Estimated by a model fitted to DFT

ML-HSE06 run on HfO2 in Pca21, substitutional Ag on the Hf site with O on the Hf sublattice as its nearest neighbour (remark: shallow levels aren't counted) finished: charge transition level (-7/-8) below the conduction band minimum = 0.41 eV